{"compound": "BaCa3Cu3Si", "space_group": "P4/mmm", "method": "ML-r2SCAN", "bulk resistivity × electron mean free path [×10⁻¹⁶ Ω m²]": 24}
{"compound": "Fm-3m Ac(100) on Pnma Sr2Ge(001)", "method": "ML-r2SCAN+rVV10", "shortest nearest-neighbor distance across the interface [angstrom]": 3.3}